# Output of a DFT surrogate (not calculations)

ML-r²SCAN+rVV10 with HSE06 band edges run on single-layer WSe2/ZrN(100) interface (remark: this method failed a lab check) finished: electron Schottky barrier = 0.31 eV